Crystal  Space group  Functional  mh* [m0]
monoclinic C10H8O2  P21, #4  ML-r²SCAN+rVV10  5.3